Estimates from a network trained on simulations

* interface of In0.3125Ga0.6875Sb with InAs on InP(001): ML-HSE06 with spin–orbit coupling (remark: this method failed a lab check) conduction-band offset (second layer minus the first layer) -0.85 eV
* Si0.5Ge0.5/Si0.84375Ge0.15625 on Si0.75Ge0.25(001): ML-HSE06 with spin–orbit coupling (remark: this method failed a lab check) conduction-band offset (second layer minus the first layer) -0.21 eV
* Ge/Si0.8125Ge0.1875 on Si0.5Ge0.5(001): ML-HSE06 with spin–orbit coupling (remark: this method failed a lab check) conduction-band offset (second layer minus the first layer) -0.53 eV
* interface of In0.9375Al0.0625As0.875Sb0.125 with Hg0.3125Mg0.6875Se on ZnTe(001): ML-HSE06 with spin–orbit coupling (remark: this method failed a lab check) conduction-band offset (second layer minus the first layer) 0.45 eV
* In0.375Al0.625P0.9375Sb0.0625/In0.6875Al0.125Ga0.1875As on InP(001): ML-HSE06 with spin–orbit coupling (remark: this method failed a lab check) conduction-band offset (second layer minus the first layer) -0.52 eV
* interface of In0.4375Ga0.5625As with GaAs0.0625P0.875Sb0.0625 on GaAs(110): ML-HSE06 with spin–orbit coupling (remark: this method failed a lab check) conduction-band offset (second layer minus the first layer) 0.44 eV
* interface of In0.1875Ga0.8125As0.375P0.625 with In0.75Al0.25P on InP(001): ML-HSE06 with spin–orbit coupling (remark: this method failed a lab check) conduction-band offset (second layer minus the first layer) 0.24 eV
* In0.75Ga0.25As0.875Sb0.125/Al0.625Ga0.375As0.4375Sb0.5625 on In0.375Al0.625As(001): ML-HSE06 with spin–orbit coupling (remark: this method failed a lab check) conduction-band offset (second layer minus the first layer) 1.08 eV
* interface of AlSb with In0.9375Al0.0625As0.4375Sb0.5625 on InAs(110): ML-HSE06 with spin–orbit coupling (remark: this method failed a lab check) conduction-band offset (second layer minus the first layer) -0.86 eV
* interface of Si0.5Ge0.5 with Si0.40625Ge0.59375 on GaAs(001): ML-HSE06 with spin–orbit coupling (remark: this method failed a lab check) conduction-band offset (second layer minus the first layer) 0.09 eV
* interface of In0.75Al0.25As with AlAs0.25Sb0.75 on InAs(001): ML-HSE06 with spin–orbit coupling (remark: this method failed a lab check) conduction-band offset (second layer minus the first layer) 0.93 eV
* interface of GaAs0.375P0.625 with AlAs0.5P0.5 on GaAs(001): ML-HSE06 with spin–orbit coupling (remark: this method failed a lab check) conduction-band offset (second layer minus the first layer) -0.35 eV
* interface of Al0.125Ga0.875As0.8125P0.1875 with AlAs on GaAs(001): ML-HSE06 with spin–orbit coupling (remark: this method failed a lab check) conduction-band offset (second layer minus the first layer) -0.09 eV
* interface of AlAs0.0625Sb0.9375 with In0.4375Al0.5625As on In0.125Al0.875Sb(001): ML-HSE06 with spin–orbit coupling (remark: this method failed a lab check) conduction-band offset (second layer minus the first layer) -0.78 eV
* interface of In0.125Ga0.875As0.0625P0.9375 with GaP on GaP(001): ML-HSE06 with spin–orbit coupling (remark: this method failed a lab check) conduction-band offset (second layer minus the first layer) 0.04 eV
* interface of In0.8125Ga0.1875As0.375P0.625 with ZnS0.1875Te0.8125 on InAs0.6875P0.3125(001): ML-HSE06 with spin–orbit coupling (remark: this method failed a lab check) conduction-band offset (second layer minus the first layer) 0.96 eV
* interface of In0.1875Ga0.8125As0.3125Sb0.6875 with Al0.6875Ga0.3125Sb on GaSb(110): ML-HSE06 with spin–orbit coupling (remark: this method failed a lab check) conduction-band offset (second layer minus the first layer) 0.89 eV
* interface of In0.25Ga0.75N with In0.125Ga0.875N on GaN(0001): ML-HSE06 with spin–orbit coupling (remark: this method failed a lab check) conduction-band offset (second layer minus the first layer) 0.32 eV
* interface of In0.125Al0.5625Ga0.3125N with GaN on AlN(0001): ML-HSE06 with spin–orbit coupling (remark: this method failed a lab check) conduction-band offset (second layer minus the first layer) -0.18 eV
* Zn0.375Cd0.625S/ZnSe on GaAs(110): ML-HSE06 with spin–orbit coupling (remark: this method failed a lab check) conduction-band offset (second layer minus the first layer) 0.47 eV
* In0.25Ga0.75Sb/GaAs0.0625Sb0.9375 on InP(001): ML-HSE06 with spin–orbit coupling (remark: this method failed a lab check) conduction-band offset (second layer minus the first layer) 0.12 eV
* interface of In0.0625Al0.9375As0.875Sb0.125 with Si0.6875Ge0.3125 on Si(001): ML-HSE06 with spin–orbit coupling (remark: this method failed a lab check) conduction-band offset (second layer minus the first layer) 0.02 eV
* interface of In0.9375Al0.0625As0.5625P0.4375 with In0.625Ga0.375P on InP(001): ML-HSE06 with spin–orbit coupling (remark: this method failed a lab check) conduction-band offset (second layer minus the first layer) 0.28 eV
* interface of Mg0.3125Cd0.0625Zn0.625O with Al0.4375Ga0.5625N on GaN(0001): ML-HSE06 with spin–orbit coupling (remark: this method failed a lab check) conduction-band offset (second layer minus the first layer) 0.64 eV
* interface of In0.4375Ga0.5625As0.9375Sb0.0625 with ZnSe0.3125Te0.6875 on In0.25Al0.75As(001): ML-HSE06 with spin–orbit coupling (remark: this method failed a lab check) conduction-band offset (second layer minus the first layer) 0.98 eV
* interface of Al0.625Ga0.375As0.25Sb0.75 with In0.25Al0.75As on InP(001): ML-HSE06 with spin–orbit coupling (remark: this method failed a lab check) conduction-band offset (second layer minus the first layer) -0.22 eV
* interface of Zn0.9375Cd0.0625S0.375Se0.625 with AlAs0.3125P0.625Sb0.0625 on Si(110): ML-HSE06 with spin–orbit coupling (remark: this method failed a lab check) conduction-band offset (second layer minus the first layer) -0.17 eV
* interface of Ga with Si0.6875Ge0.1875Sn0.125 on Ge(001): ML-HSE06 with spin–orbit coupling (remark: this method failed a lab check) conduction-band offset (second layer minus the first layer) -0.23 eV
* AlSb/In0.1875Al0.8125As0.1875Sb0.8125 on GaSb(110): ML-HSE06 with spin–orbit coupling (remark: this method failed a lab check) conduction-band offset (second layer minus the first layer) -0.01 eV
* interface of In0.5625Ga0.4375As with In0.125Ga0.875As0.8125P0.1875 on In0.25Al0.75P(001): ML-HSE06 with spin–orbit coupling (remark: this method failed a lab check) conduction-band offset (second layer minus the first layer) 0.37 eV
* Al0.375Ga0.625P0.5Sb0.5/In0.8125Ga0.1875As on InP(001): ML-HSE06 with spin–orbit coupling (remark: this method failed a lab check) conduction-band offset (second layer minus the first layer) -0.92 eV
* interface of In0.6875Ga0.3125As with In0.5Al0.5As on AlAs0.5Sb0.5(001): ML-HSE06 with spin–orbit coupling (remark: this method failed a lab check) conduction-band offset (second layer minus the first layer) 0.63 eV